Estimates, from a fitted model

# ML-estimated α_L [ppm/K]; ML-estimated bulk modulus K [gigapascals]
V4Ga3C4 9.2 196
Ba₂Te₄Ti 18.9 25.5
Ni₀.₃₄Zn₀.₆₆O 11.6 173
PPt 8.5 186
Hf₂Na₆O₇ 18.3 72
Ba₂CuO₈V₂ 10.0 68
LiAlS2 9.0 50
TiCa₀.₆₅₈Sr₀.₂₈₂O₂ 11.7 145
pyrochlore O₇Os₂Pb₂ 6.0 157
TiHf0.8Zr0.2F6.5 1.1 60
TbBe13 8.7 115
Si₅Zr₆ 8.9 142
B₂Be₃O₁₈Si₆ 3.5 141
ErH₃Se₃ 17.3 27.3
rhombohedral Cs₀.₉₄Ti₀.₁₄Ni₀.₈₆O₂ [R3̄m] 18.4 54
O₁₅Sb₆Te₂ 12.5 53
Zn₂Sb₀.₉Bi₀.₁ 18.5 53
tetragonal N₂NiSr₂ [I4/mmm] 17.2 70
CoRuSb 10.6 170
iodine trifluoride (IF₃) 35.3 13.5
Tb0.94Dy0.06 [P63/mmc] 10.5 39.5
Ni₀.₀₅Zn₀.₉₅O 5.0 143
fluorine (F) 44.1 4.01
MgAg₀.₈₅₅Cu₀.₀₉₅Sb 20.2 54
NaTa2 12.6 96
Ce₂Mo₃Si₄ 9.5 138
Ag₈Se₆Si 18.0 48.0
Ti₀.₉CoV₀.₁O₃ 9.8 183
Fe1.92Ga0.08N0.91 [P6322] 16.8 185
ZrCo₀.₉₅Ni₀.₀₅Sb 8.5 136
cubic Co₂CuSe₄ [Fd3̄m] 11.8 100
AlN₂Ti₃ 9.4 201